Output of a DFT surrogate for known or invented materials (not first-principles results):

We ran ML-r²SCAN on hexagonal Zr3NiCuAuAl3 (P-6) and found that its transverse contraction ratio is 0.276.
When tetragonal CrNi2Cu (P4/mmm) is calculated with ML-r²SCAN, the transverse contraction ratio is 0.278.